Properties predicted by machine learning for possibly hypothetical materials (not simulated directly)

We ran ML-r²SCAN on Ti3Pd [Immm, #71] and found that its plasma energy is 3.35 eV.